Machine-learning estimates, not calculations

Formula, Method, Remark, Work of separation [J/m²]
YNiBi (110) [F4̄3m]/Li₂Te (110) [Fm3̄m] interface, surrogate r2SCAN+rVV10, -, 1.18
Fe₄N (111) [Pm3̄m]/Te₂O₅ (101̄) [P2₁] interface, surrogate r2SCAN+rVV10, this method failed a lab check: work of separation, 4.04
Fddd TiSi2(001) on P63/mmc Hf(10-11), surrogate r2SCAN+rVV10, -, 3.95
Ba₂Nb₅O₉ (001) [P4/mmm]/MnAs (101̄0) [P6₃/mmc] interface, surrogate r2SCAN+rVV10, -, 0.82
PtP₂ (100) [Pa3̄]/KNbO₃ (100) [Amm2] interface, surrogate r2SCAN+rVV10, -, 0.43
P4/mbm YB4(001) on Fm-3m NaH(100), surrogate r2SCAN+rVV10, this method failed a lab check: work of separation, 1.94
P4/mmm PdHg(101) on P-1 Mg2V2O7(001), surrogate r2SCAN+rVV10, this method failed a lab check: work of separation, 0.58
Ta₄N₅ (100) [I4/m]/MnPt (110) [P4/mmm] interface, surrogate r2SCAN+rVV10, -, 2.78
Fm-3m Pd(100) on Pnma Co2Si(101), surrogate r2SCAN+rVV10, -, 4.29
HgPo (110) [Fm3̄m]/Y₃TaO₇ (100) [C222₁] interface, surrogate r2SCAN+rVV10, this method failed a lab check: work of separation, 0.69
KMgF₃ (100) [Pm3̄m]/Sb₂Se₃ (100) [Pnma] interface, surrogate r2SCAN+rVV10, -, 0.24
ZnSe (110) [F4̄3m]/RbHoO₂ (101̄1) [R3̄m] interface, surrogate r2SCAN+rVV10, -, 0.74
P6/mmm TaB2(0001) on R-3m KPrO2(10-14), surrogate r2SCAN+rVV10, this method failed a lab check: work of separation, 1.21
FePt (001) [P4/mmm]/NbN (101̄2) [P6̄m2] interface, surrogate r2SCAN+rVV10, -, 4.03
YOF (0001) [R3̄m]/LuNbO₄ (221̄) [C2/c] interface, surrogate r2SCAN+rVV10, -, 1.35
SrCl₂ (110) [Fm3̄m]/Th₃Sb₄ (110) [I4̄3d] interface, surrogate r2SCAN+rVV10, -, 0.61
RuAl (111) [Pm3̄m]/Dy (101̄0) [P6₃/mmc] interface, surrogate r2SCAN+rVV10, -, 4.13
YMg (110) [Pm3̄m]/KNdS₂ (101̄4) [R3̄m] interface, surrogate r2SCAN+rVV10, this method failed a lab check: work of separation, 0.97
WSi₂ (001) [I4/mmm]/MgSc₂S₄ (100) [Fd3̄m] interface, surrogate r2SCAN+rVV10, this method failed a lab check: work of separation, 1.14
NdBO₃ (101) [Pnma]/BaHCl (001) [P4/nmm] interface, surrogate r2SCAN+rVV10, -, 0.45
Ti₂GaN (0001) [P6₃/mmc]/Nb₃Te (110) [Pm3̄n] interface, surrogate r2SCAN+rVV10, -, 4.16
Cu₆Sn₅ (100) [C2/c]/TaSe₃ (001) [P2₁/m] interface, surrogate r2SCAN+rVV10, -, 0.82
GeSe (100) [Pnma]/DyNiSb (110) [F4̄3m] interface, surrogate r2SCAN+rVV10, -, 1.04
Ti₃InN (100) [Pm3̄m]/In (110) [I4/mmm] interface, surrogate r2SCAN+rVV10, -, 2.18